Compound  Space group  Case  Functional  Result
strontium tantalum hydride SrTa2H6  Fd-3m  (100)-oriented surface  ML-RPBE  E_ad of Cl using RPBE -2.08 eV
Sr3SiN  Pm-3m  (100) surface  ML-RPBE  energy of adsorption of OH (GGA-RPBE) -1.75 eV
tantalum cobalt gallium germanide Ta6Co3Ga7Ge2  P6mm  (11-21)-oriented surface  ML-RPBE  E_ad of N using RPBE -1.66 eV
titanium niobium silicide TiNb2Si6  C222  (131)-oriented surface  ML-r2SCAN meta-GGA  r2SCAN E_ad(CO) -1.81 eV